# Approximate values from a learned model for known or invented materials

Q: What does ML-r2SCAN+rVV10 give for trigonal CaSb2O6(10-11) deposited on rhombohedral Al2O3(01-12), fit 2 (remark: this method failed a lab check)?
A: The work of separation is 1.54 J/m².

Task: estimate the ML-r2SCAN result for the (010) surface of Cu2Ta2O7 in P-1 (from the bulk band edges).
Answer: ionization potential 6.77 eV